Surrogate-model predictions

monoclinic HfO2, rhenium–magnesium defect pair (ReHf–MgHf) by surrogate DFT-HSE06 (remark: shallow levels aren't counted) => E(−1/−2) - E_VBM 4.2 eV
4H-SiC (No. 186), chlorine–aluminum defect pair (ClC–AlC) by estimated DFT-HSE06 (remark: shallow levels aren't counted) => E(+3/+2) - E_VBM 0.18 eV